Surrogate-model predictions

Compound  Space group  Case  Method  Result
wurtzite AlN  P63mc  Re_Al-V_N complex  estimated HSE06  binding energy (positive if they attract) (Re_Al(+1) + v_N(+1) → Re_Al–v_N(+2)) 0.18 eV
bixbyite Sc2O3  -  manganese interstitial beside nitrogen in place of one oxygen atom  ML-predicted HSE06  binding energy (positive if they attract) (Fermi level at the conduction band's bottom) 0.03 eV
ferroelectric orthorhombic HfO2  -  nearest-neighbor pair of In replacing a Hf atom and C in place of one O atom  ML-predicted HSE06  binding energy (positive if they attract) (C_O(+1) + In_Hf(-1) → C_O–In_Hf(0)) 0.68 eV
m-ZrO2  -  F-on-O substitution and a single Ba atom replacing Zr on neighbouring sites  ML-HSE06  binding energy (Fermi level at the conduction band's bottom) 0.77 eV